Predictions of a model fitted to DFT (not simulated directly):

cubic lead(II) sulfide (PbS) in Fm-3m, no. 225, H interstitial defect by an ML model of the study of a defect (r2SCAN+rVV10, against HSE06's band edges) (remark: further charges may be stable) → formation energy of the defect with the Fermi level at mid-gap, under growth conditions that favour it 1.58 eV
orthorhombic Sc₂ZnB₆ in Pbam, no. 55 by ML-PBEsol → room-temperature resistivity 17.7 μΩ-cm
HoGa in Pm-3m, (110) surface by ML-PBEsol → surface formation energy 1.14 J m⁻²
orthorhombic K₂SnTe₄ in Pnma, no. 62 by ML-r2SCAN+rVV10 → r2SCAN-BTE orientationally averaged lattice thermal conductivity at 300 K in the isotopically pure limit 0.44 W m⁻¹ K⁻¹
ZnS(110) (F-43m) on a MgGeN₂(010) (Pna2₁) substrate by ML-r2SCAN+rVV10 (remark: this method failed a lab check) → ideal work of separation 0.96 J m⁻²
Sc2NbAlO7 in P3221 by ML-r2SCAN → total (electronic + ionic) dielectric constant 29.7
orthorhombic SrCoV₂ in Cmcm, no. 63 by ML-r2SCAN → ħω_p 2.39 eV
tetragonal NiCoCrO₄ in P4₁22, no. 91 by ML-HSE06 → high-frequency dielectric constant 5.43
monoclinic LaInW₂N₆ in P2₁, no. 4, (010)-oriented surface by ML-r2SCAN → IP 5.49 eV
HfO₂(001) (P4₂/nmc) on a Ge₂Sb₂Te₅(0001) (P-3m1) substrate by ML-r2SCAN+rVV10 (remark: this method failed a lab check) → ideal work of separation 0.30 J m⁻²
monolayer PbI2 on Re(0001) by ML-r2SCAN+rVV10 → unrelaxed work of adhesion 0.68 J m⁻²
cubic Ba₃SrLa₈O₁₆ in Pa-3, no. 205 by ML-r2SCANh → high-frequency dielectric constant 3.79
NaMg3 in Fm-3m, (100) surface by ML-r2SCAN+rVV10 → vacuum work function 3.16 eV
orthorhombic CdMg₃(NH₂)₂F₆ in Pmn2₁, no. 31 by ML-HSE06 → predicted band-gap energy 4.92 eV
cubic Y₃ScS₆ in Ia-3, no. 206, (110)-oriented surface by ML-r2SCAN → IP 5.87 eV
BaGa(BO3)F2 in P63/m, Er on Ba's site by ML-r2SCAN with HSE06 band edges (remark: further charges may be stable; 4f levels left out) → donor level (+1/0) above E_v 5.67 eV
trigonal tripotassium sodium diselenate (K₃Na(SeO₄)₂) in P-3m1, no. 164, (10-10)-oriented surface, from the bulk band edges by ML-r2SCAN → IP 5.90 eV
trigonal CdMg₃Te₄ in P3m1, no. 156, (11-20)-oriented surface by ML-r2SCAN+rVV10 → IP 5.90 eV
AuScO3 in Cmmm by ML-PBEsol+U → total (electronic + ionic) dielectric constant 18.5
Rb₂Se(111) (Fm-3m) on a HgCdTe₂(100) (P-4m2) [zincblende (110)] substrate by ML-r2SCAN+rVV10 (remark: this method failed a lab check) → ideal work of separation 0.25 J m⁻²
triclinic Li₁₀Ag₅Sb₃Te₂S in P-1, no. 2, temperature: 300 by ML-r2SCAN+rVV10 → r2SCAN-BTE orientationally averaged lattice thermal conductivity at 300 K in the isotopically pure limit 0.72 W m⁻¹ K⁻¹
triclinic ScAlNiPdF₁₀ in P-1, no. 2 by ML-r2SCAN+U → hole mass 19.2 m_e
VNiIrLa in P-4m2 by ML-r2SCAN → formation energy -0.41 eV per atom
amorphous Al34Ti33Ge29Ta4 oxide by ML-r2SCAN+rVV10 (remark: a learned potential made the glass) → Young's modulus (Y) 105 GPa
Hf4Zr in P21/m by ML-r2SCAN → formation energy 0.03 eV per atom
layered perovskite NaYTiO₄ in Pbcm, no. 57, O-site vacancy by ML-HSE06 (remark: further charges may be stable) → donor level (+1/0) above E_v 3.94 eV
Sr2ScOsO6 in P21/c by ML-r2SCAN → high-frequency dielectric constant 5.65
monoclinic Th₃Pd₂Si₄ in C2/m, no. 12, Si_Pd–Pd_Si double antisite, charge: 0 by ML-r2SCAN → defect formation energy E_form of a closely spaced antisite pair 0.76 eV
Sr in Im-3m, dilute Pt solute by ML-r2SCAN → ΔH_sol (elemental solute reference) -1.06 eV
Re(0001) in contact with Mo₂N(101) by ML-r2SCAN+rVV10 (remark: this method failed a lab check) → ideal work of separation 4.36 J m⁻²
tetragonal Be₂TeS in I-42d, no. 122 by ML-r2SCAN+rVV10 → bulk modulus K 77 GPa
triclinic CaZr₄O₉ in P1, no. 1, (1-11)-oriented surface by ML-r2SCAN → surface formation energy 1.12 J m⁻²